According to ML-r2SCAN meta-GGA, a neutral Cd-site vacancy (VCd) in Zn8Cd7HgSe8S8 (space group P1, triclinic) (Cd-rich) has an energy of formation with atoms fixed at their unrelaxed positions of 3.94 eV.
According to ML-r2SCAN+rVV10, a neutral Se vacancy in As8Se3S9 (space group P-1) (Se-rich) has an energy of formation with atoms fixed at their unrelaxed positions of 1.85 eV.